At the ML-r2SCAN level, Na$_{2}$Ca(SO$_{4}$)$_{2}$ in C2/c, no. 15 (300 K) shows a frequency below which heat is carried (50%) of 58.2 cm-1.

At the ML-r2SCAN+rVV10 level, Fr$_{2}$NaAmBr$_{6}$ (francium sodium americium bromide) in Fm-3m, no. 225 (300 K) shows a frequency below which heat is carried (50%) of 24.7 cm-1.